# Neural-network predictions for materials that may not exist (not first-principles results)

crystal	theory	remark	electron injection barrier [eV]
Cu/β-Ga2O3(-201)	ML-r2SCAN with HSE06 band edges	this method failed a lab check	1.0